NaPrTe2 (I4/mcm) was studied in ML-r2SCAN+rVV10 shifted to the HSE06 gap, where its direct absorption at 589 nm equals 2.6 per μm.
B2O6Sr3 (C2/m, no. 12) was studied in ML-r2SCAN shifted to the HSE06 gap, where its direct absorption at 589 nm equals 0.0 per μm.
LuNiO6Sb (P4_2nm, no. 102) was studied in ML-r2SCAN+U shifted to the HSE06 gap, where its direct absorption at 589 nm equals 1.8 per μm.
Within ML-r2SCAN+rVV10 shifted to the HSE06 gap, Cs4I5K (Immm, no. 71) is found to have a direct absorption at 589 nm of 0.0 per μm.
CrO10SbSi4 (R-3m, no. 166) was studied in ML-r2SCAN shifted to the HSE06 gap with spin–orbit coupling, where its direct absorption at 589 nm equals 0.0 per μm.
Within ML-r2SCAN+U shifted to the HSE06 gap, Fe6Ni3O42Ti16 (Imm2, no. 44) is found to have a direct absorption at 589 nm of 0.6 per μm.
Within ML-r2SCAN shifted to the HSE06 gap, AsLaO4 (Cmc2_1, no. 36) is found to have a direct absorption at 589 nm of 0.0 per μm.
Within ML-r2SCAN shifted to the HSE06 gap, TbPuCd2Sb2O2 (P4mm) is found to have a direct absorption at 589 nm of 8.1 per μm.
F5Rb2Sb (Cmcm, no. 63) was studied in ML-r2SCAN+rVV10 shifted to the HSE06 gap, where its direct absorption at 589 nm equals 0.0 per μm.
Within ML-r2SCAN shifted to the HSE06 gap, FrNb2B2AsO11 (Pmn21) is found to have a direct absorption at 589 nm of 0.0 per μm.
Ba3O6S (I-4m2, no. 119) was studied in ML-r2SCAN shifted to the HSE06 gap, where its direct absorption at 589 nm equals 0.0 per μm.
C11H16F2N2OPd (C2) was studied in ML-r2SCAN+rVV10 shifted to the HSE06 gap, where its direct absorption at 589 nm equals 0.0 per μm.
Sr2SiS4 (Amm2) was studied in ML-r2SCAN+rVV10 shifted to the HSE06 gap, where its direct absorption at 589 nm equals 0.0 per μm.
AgH4Sc (C2/c, no. 15) was studied in ML-r2SCAN shifted to the HSE06 gap, where its direct absorption at 589 nm equals 0.0 per μm.
Within ML-r2SCAN shifted to the HSE06 gap, Cu2O7P2Zr (Imma, no. 74) is found to have a direct absorption at 589 nm of 0.0 per μm.
K6Np4CrSb3S13 (P-1) was studied in ML-r2SCAN shifted to the HSE06 gap, where its direct absorption at 589 nm equals 6.5 per μm.
Within ML-r2SCAN shifted to the HSE06 gap, Sm6AlGaPd2S14 (P63mc) is found to have a direct absorption at 589 nm of 0.2 per μm.
Ca2PaRb5Sn2Te9 (P-4m2, no. 115) was studied in ML-r2SCAN shifted to the HSE06 gap with spin–orbit coupling, where its direct absorption at 589 nm equals 12.7 per μm.
Within ML-r2SCAN+rVV10 shifted to the HSE06 gap, Ag4ClIK2O4 (P6_222, no. 180) is found to have a direct absorption at 589 nm of 0.8 per μm.
Within ML-r2SCAN+U shifted to the HSE06 gap, CaMn2O4 (Cmcm, no. 63) is found to have a direct absorption at 589 nm of 0.6 per μm.
Within ML-r2SCAN+rVV10 shifted to the HSE06 gap, B3Cl2H10MgN2O4 (P-1, no. 2) is found to have a direct absorption at 589 nm of 0.0 per μm.
Within ML-r2SCAN+rVV10 shifted to the HSE06 gap, Cs2O2Pt (I4/mmm, no. 139) is found to have a direct absorption at 589 nm of 0.0 per μm.
BaCdO8S2 (P-3, no. 147) was studied in ML-r2SCAN shifted to the HSE06 gap, where its direct absorption at 589 nm equals 0.0 per μm.
AmCr3Ga4O12 (C2, no. 5) was studied in ML-r2SCAN+U shifted to the HSE06 gap, where its direct absorption at 589 nm equals 0.0 per μm.